Machine-learning estimates, not calculations

Task: estimate the ML-predicted r2SCAN+rVV10 result for Ti5Si4(101) deposited on NbAs(001).
Answer: ideal work of separation (W_sep) 4.04 J/m^2

Q: What does ML-predicted r2SCAN+rVV10 give for Pnma Cr3C2(001) on P63/mmc Pr(0001)?
A: The ideal work of separation (W_sep) is 3.29 J/m^2.

Q: What does ML-predicted r2SCAN+rVV10 give for P-3m1 La2O3(0001) on P-3m1 TiS2(0001)?
A: The ideal work of separation (W_sep) is 0.59 J/m^2.

Task: estimate the ML-predicted r2SCAN+rVV10 result for YH2(111) deposited on Ho(0001).
Answer: ideal work of separation (W_sep) 2.06 J/m^2

Task: estimate the ML-predicted r2SCAN+rVV10 result for IrGe4(0001) deposited on TbHg(111).
Answer: ideal work of separation (W_sep) 2.87 J/m^2

Q: What does ML-predicted r2SCAN+rVV10 give for YRh2(100) deposited on Sr3SnO(100)?
A: The ideal work of separation (W_sep) is 2.52 J/m^2.

Q: What does ML-predicted r2SCAN+rVV10 give for Fm-3m ThN(100) on Pna21 ZnSiN2(010) (remark: this method failed a lab check: work of separation)?
A: The ideal work of separation (W_sep) is 2.89 J/m^2.

Q: What does ML-predicted r2SCAN+rVV10 give for Pd(110) deposited on LiH(100) (remark: this method failed a lab check: work of separation)?
A: The ideal work of separation (W_sep) is 1.96 J/m^2.